Surrogate-model predictions

Crystal; Method; Remark; Work of separation W_sep [J/m^2]
Nb3Al2C (110) with a ZrH2 (101) overlayer; surrogate r²SCAN+rVV10; -; 2.53
WP2 (010) with a Mo3Al2C (100) overlayer; surrogate r²SCAN+rVV10; -; 2.97
monoclinic HfO2 (11-1) with an YbSi2 (11-20) overlayer; surrogate r²SCAN+rVV10; this method failed a lab check: work of separation; 1.12
Be (0001) with a Zr (10-10) overlayer; surrogate r²SCAN+rVV10; -; 3.52
IrO2 (101) with a LaTe (100) overlayer; surrogate r²SCAN+rVV10; -; 2.97
CoGa (110) with a Hf (10-11) overlayer; surrogate r²SCAN+rVV10; -; 3.91
R-3m B(01-12) on R-3 NiTiO3(10-11); surrogate r²SCAN+rVV10; -; 2.39
MoP (0001) with a MoN (11-20) overlayer; surrogate r²SCAN+rVV10; -; 4.89
CoSi (110) with a NiSb2 (010) overlayer; surrogate r²SCAN+rVV10; -; 1.52
Ba3P14 (010) with a NbGe2 (10-10) overlayer; surrogate r²SCAN+rVV10; this method failed a lab check: work of separation; 1.29
InAs (111)A with a GeS (100) overlayer; surrogate r²SCAN+rVV10; -; 0.42
P63/mmc Ti2AlC(0001) on R-3m CuInO2(01-12); surrogate r²SCAN+rVV10; this method failed a lab check: work of separation; 3.87